Compound & Theory & Remark & WF_eff [eV] \\
\hline
Al3Si gate electrode on amorphous ZrO2 & ML-DFT-r2SCAN & a learned potential made the glass; this method failed a lab check & 3.67 \\
crystalline TiNiC2 gate electrode on amorphous ZrO2, with 7 O/nm² at the interface & ML-DFT-r2SCAN & a learned potential made the glass; this method failed a lab check & 4.18 \\
crystalline Ta3Hf on amorphous ZrO2 with 7 O/nm² between them & ML-DFT-r2SCAN & a learned potential made the glass; this method failed a lab check & 3.68 \\
Cd gate electrode on amorphous HfO2 & ML-DFT-r2SCAN & a learned potential made the glass; this method failed a lab check & 3.83 \\
crystalline IrTa gate electrode on amorphous HfO2, with 2 O/nm² at the interface & ML-DFT-r2SCAN & a learned potential made the glass; this method failed a lab check & 4.31 \\
Mo3Ti gate electrode on amorphous HfO2 & ML-DFT-r2SCAN & a learned potential made the glass; this method failed a lab check & 3.78 \\
largely disordered La3Mo gate electrode on amorphous ZrO2 & ML-DFT-r2SCAN & a learned potential made the glass; this method failed a lab check & 3.51 \\
Ir3Y gate electrode on amorphous Al2O3 & ML-DFT-r2SCAN & a learned potential made the glass; this method failed a lab check & 3.97 \\
crystalline PbMoC2 gate electrode on amorphous ZrO2, with 4.5 O/nm² at the interface & ML-DFT-r2SCAN & a learned potential made the glass; this method failed a lab check & 4.12 \\
Ti3La gate electrode on amorphous SiO2 & ML-DFT-r2SCAN & a learned potential made the glass; this method failed a lab check & 3.16 \\
Hf3Lu gate electrode on amorphous Al2O3 & ML-DFT-r2SCAN & a learned potential made the glass; this method failed a lab check & 3.53 \\
PtSc gate electrode on amorphous HfSiO4, with 2 O/nm² at the interface & ML-DFT-r2SCAN & a learned potential made the glass; this method failed a lab check & 4.03 \\